{"formula": "Mn2 Ru8 Si3 Sn2 Ti5", "sg": "C2/m, #12", "xc": "ML-r2SCAN+rVV10, quasi-harmonic to first order", "direction-averaged linear expansion coefficient α_L(300 K) computed with the r2SCAN functional [ppm/K]": 7.3}
{"formula": "Ge1 Mo2 N4", "sg": "Cmc21, #36", "xc": "ML-r2SCAN, quasi-harmonic to first order", "direction-averaged linear expansion coefficient α_L(300 K) computed with the r2SCAN functional [ppm/K]": 4.5}
{"formula": "Hf1 O4 Sb4 Y7", "sg": "P4/mmm, #123", "xc": "ML-r2SCAN, quasi-harmonic to first order", "direction-averaged linear expansion coefficient α_L(300 K) computed with the r2SCAN functional [ppm/K]": 10.7}
{"formula": "BiO2 (bismuth tetroxide)", "sg": "I41/a, #88", "xc": "ML-r2SCAN, quasi-harmonic to first order", "direction-averaged linear expansion coefficient α_L(300 K) computed with the r2SCAN functional [ppm/K]": 7.3}
{"formula": "Hf2Nb3C2", "sg": "I4/mmm", "xc": "ML-r2SCAN, quasi-harmonic to first order", "direction-averaged linear expansion coefficient α_L(300 K) computed with the r2SCAN functional [ppm/K]": 5.3}
{"formula": "Al8 O19 Sr3 Ti2", "sg": "C2, #5", "xc": "ML-r2SCAN", "direction-averaged coefficient of linear thermal expansion (CLTE) at 300 K [ppm/K]": 5.8}
{"formula": "N3 Ti2 Zr2", "sg": "C2/m, #12", "xc": "ML-r2SCAN, quasi-harmonic to first order", "direction-averaged linear expansion coefficient α_L(300 K) computed with the r2SCAN functional [ppm/K]": 6.3}
{"formula": "Cs1 Gd1 Hf2 N8 Sc4", "sg": "R-3m, #166", "xc": "ML-r2SCAN, quasi-harmonic to first order", "direction-averaged linear expansion coefficient α_L(300 K) computed with the r2SCAN functional [ppm/K]": 9.1}
{"formula": "Ca5 Ge3 Lu1", "sg": "Imm2, #44", "xc": "ML-r2SCAN", "direction-averaged coefficient of linear thermal expansion (CLTE) at 300 K [ppm/K]": 14.9}
{"formula": "spinel magnesium orthogermanate", "xc": "ML-r2SCAN, quasi-harmonic to first order", "direction-averaged linear expansion coefficient α_L(300 K) computed with the r2SCAN functional [ppm/K]": 6.7}
{"formula": "Nb13 Ti3", "sg": "Amm2, #38", "xc": "ML-r2SCAN, quasi-harmonic to first order", "direction-averaged linear expansion coefficient α_L(300 K) computed with the r2SCAN functional [ppm/K]": 7.7}
{"formula": "A15 trichromium silicide", "xc": "ML-r2SCAN, quasi-harmonic to first order", "direction-averaged linear expansion coefficient α_L(300 K) computed with the r2SCAN functional [ppm/K]": 9.2}
{"formula": "C7 Pt10", "sg": "C2/m, #12", "xc": "ML-r2SCAN, quasi-harmonic to first order", "direction-averaged linear expansion coefficient α_L(300 K) computed with the r2SCAN functional [ppm/K]": 6.4}
{"formula": "Nb2Al3InO9", "sg": "P42/mmc", "xc": "ML-r2SCAN+U", "direction-averaged coefficient of linear thermal expansion (CLTE) at 300 K [ppm/K]": 5.4}
{"formula": "As16 Ga9 In24 Pd1 Zr30", "sg": "C2, #5", "xc": "ML-r2SCAN+rVV10, quasi-harmonic to first order", "direction-averaged linear expansion coefficient α_L(300 K) computed with the r2SCAN functional [ppm/K]": 10.0}
{"formula": "N2 Sc3 Y9", "sg": "P-3m1, #164", "xc": "ML-r2SCAN", "direction-averaged coefficient of linear thermal expansion (CLTE) at 300 K [ppm/K]": 9.7}